These notes report only estimates from a machine-learned model of what the named methods would give, not calculations or measurements. Some random noise has been added.

If you need the neutral-interstitial binding energy for an extra B atom between lattice sites trapped by a vacancy decorated with one Ga on adjacent substitutional sites in germanium, surrogate HSE06 gives 5.5 eV.
Surrogate HSE06 | the complex formed when the Co_i defect joins the Se2V cluster in germanium | interstitial binding energy (relative to the existing neutral cluster and a distant neutral interstitial, positive if bound) | about 2.4 eV
The surrogate HSE06 data give the binding energy (cost of moving the two defects far apart, all species neutral) for interstitial Zn and Cl at an interstitial site side by side in Ge (Fd-3m) as 0.85 eV.
Entry for Zn at an interstitial site adjacent to an extra S atom between lattice sites in Ge: surrogate HSE06 association energy (energy released on pairing, with all species neutral) = about 1.1 eV.
Based on surrogate HSE06, the association energy (energy released on pairing, with all species neutral) for the nearest-neighbour pair of the As-on-Ge substitution and one Au atom in an interstitial position in Ge (Fd-3m) is estimated at about 0.35 eV.
Based on surrogate HSE06, the total vacancy-dopant binding energy for a single AsSbV defect in silicon (remark: all defects neutral) is estimated at about 3.3 eV.
Surrogate HSE06 | the In-on-Ge substitution paired with substitutional O on the Si site at nearest-neighbour distance in SiGe, ordered as zinc blende (the real alloy is random) (remark: all defects neutral) | binding energy | 2.0 eV
For a system consisting of a defect pair in Si (Fd-3m) with an interstitial S atom next to the Cr_Si substitutional defect, the surrogate HSE06 pairing energy (isolated neutral defects minus neutral pair, positive if bound) is 1.26 eV.
Method: surrogate HSE06; property: defect binding energy (pair and separate parts all uncharged, positive means bound); structure: a single O atom replacing Si with W occupying one Si site as its nearest neighbour in Si (Fd-3m); value: about 2.5 eV.
For Fe at a site normally held by Ge directly beside Y on the Si sublattice in SiGe, the binding energy (separated minus paired, all defects neutral) expected from surrogate HSE06 is 2.2 eV.
The surrogate HSE06 value of the interstitial detachment energy (cost of moving the added interstitial far from the cluster, all species neutral) for the F_i defect held at a vacancy whose nearest neighbours include one P in germanium is about 1.79 eV.
Next is Zr on a host lattice site immediately neighbouring Zr substituting for Si in silicon (remark: all defects neutral), where surrogate HSE06 puts the defect-defect binding energy at about 2.11 eV.
